According to ML-DFT (r2SCAN), Al4Ag3Rh2N9 (#46) has a predicted band gap of 0.00 eV.
At the ML-DFT (r2SCAN) level, Ba2SrAu (#71) shows a predicted band gap of 0.00 eV.
According to ML-DFT (r2SCAN), PdRhBi (#216) has a predicted band gap of 0.00 eV.
According to ML-DFT (r2SCAN), La2AgAu3 (#167) has a predicted band gap of 0.00 eV.